{"formula": "lanthanum tin indium carbide (La2SnInC)", "sg": "#123", "xc": "ML-r2SCAN", "least unscreened plasma energy over polarisations [eV]": 3.68}